Neural-network predictions for real and hypothetical materials (not calculations):

Task: estimate the ML-r²SCAN result for a Ge₂Pd₃Pt(111) slab (space group I4/mcm).
Answer: γ_surf 1.2 J m-2

Task: estimate the ML-r2SCAN+rVV10 result for amorphous Si81Zr19 oxynitride with 55% N (remark: a learned potential made the glass).
Answer: E_form -2.0 eV/atom

Q: What does ML-r²SCAN give for BiMgMnO6 (space group P-1)?
A: The G is 66 GPa.

Q: What does an ML model of the study of adsorption in HSE06 (starting from r2SCAN's structures) give for a BaCa₃LaCu₄(0001) slab (space group R3̄m)?
A: The HSE06 adsorption energy of F is -2.7 eV.

Q: What does ML-r²SCAN give for N₅₇Hf₂₂La₂₁ glass (remark: a learned potential made the glass; the modulus is about 15% above a fully relaxed glass's)?
A: The Young's modulus of elasticity is 99 GPa.

Task: estimate the ML-r2SCAN, quasi-harmonic to first order result for TiAl₂ (space group C2/m).
Answer: r2SCAN-calculated average linear thermal expansivity at T = 300 K 10 ppm/K

Task: estimate the ML-r²SCAN result for Zr₂AlN (space group R3̄m).
Answer: bulk resistivity at room temperature 27 micro-ohm cm

Q: What does ML-r2SCAN+rVV10 with HSE06 band edges give for La₂O₂Se(0001) with a Mg₂Si(110) overlayer, lattice match 2?
A: The valence band lineup (Mg₂Si measured from La₂O₂Se) is 2.1 eV.